Estimates, from a fitted model

compound | ML-estimated high-frequency dielectric constant
Ho1.98Si0.02S3 | 6.4
RbLiZr3Se6S | 7.2
ScZnHo5O10 | 3.66
Cs2Zn5Sb4 | 11.2
W4I2O13 | 5.5
CeNiO3 | 5.9
Na2NiTe2O8 | 3.21
Al3SbP2 | 8.5
Na0.03Ag0.97Cl | 3.92
RbCuF3 | 2.64
Mo3Fe2S8 | 14.0
CaMg3Ti4O12 | 4.92
Ca4Nb2In2WO15 | 4.35
Eu2TeO | 7.0
Al0.12Ga0.3762Ni0.0038In0.5P | 9.0
Rb9GaAs4 | 5.8
Sr0.9016Ba0.0184O | 3.44
SrCo2O4 | 5.1
S4TaYb | 8.3
ScBr3 (R-3) | 3.81
Pb0.55Sn0.45Te | 39.5
SrI3 (P6_3/mcm) | 4.19
Mn7RuO12 | 6.9
NbAgN2 | 12.1
Sr0.3Pb0.7O1.968 | 4.51
LuBr3 | 3.45
Dy2Ru2O7 | 6.8
Te2RhF15 | 2.21
Yb2Eu0.98Zr0.02O4 | 4.13
Zn2Si | 15.8
Cu0.09F0.91I | 4.51
Ba9Fe2Ag3N9 | 8.4